Estimated by a model fitted to DFT

Task: estimate the ML-estimated HSE06 result for Zr_Al–F_i in corundum (Al2O3) (remark: shallow levels aren't counted).
Answer: (0/+) level relative to the valence band maximum 1.22 eV

Task: estimate the ML-HSE06 result for Br on Si's site next to interstitial H in 3C-SiC (space group F-43m).
Answer: pair binding energy (isolated defects minus complex) for Fermi energy at the valence band edge -0.82 eV

Task: estimate the estimated HSE06 result for Si_O–O_i in baddeleyite-type HfO2 (remark: shallow levels aren't counted).
Answer: (2+/4+) level relative to the valence band maximum 2.42 eV

Task: estimate the ML-predicted HSE06 result for Mg_Ga–Si_O in β-Ga2O3.
Answer: pair binding energy (isolated defects minus complex) for (Mg_Ga-Si_O)^- formed from Mg_Ga^- + Si_O^0 -0.43 eV

Q: What does ML-HSE06 give for Mg on W's site next to a vacancy of W in 2H-WSe2 (space group P63/mmc)?
A: The pair binding energy (isolated defects minus complex) for (Mg_W-V_W)^0 formed from Mg_W^0 + V_W^0 is 1.98 eV.

Task: estimate the surrogate HSE06 result for P_C–Fe_i in cubic diamond (C).
Answer: pair binding energy (isolated defects minus complex) for (P_C-Fe_i)^2+ formed from P_C^+ + Fe_i^+ -1.23 eV

Task: estimate the ML-HSE06 result for V_O–K_i in alpha-quartz SiO2.
Answer: pair binding energy (isolated defects minus complex) for (V_O-K_i)^+ formed from V_O^0 + K_i^+ 0.15 eV

Q: What does estimated HSE06 give for Ba on Ga's site next to Ge on Ga's site in wurtzite GaN (space group P63mc)?
A: The pair binding energy (isolated defects minus complex) for (Ba_Ga-Ge_Ga)^+ formed from Ba_Ga^0 + Ge_Ga^+ is 0.32 eV.

Q: What does ML-predicted HSE06 give for Sr_Ca–Cr_i in fluorite CaF2?
A: The pair binding energy (isolated defects minus complex) for (Sr_Ca-Cr_i)^- formed from Sr_Ca^0 + Cr_i^- is 0.27 eV.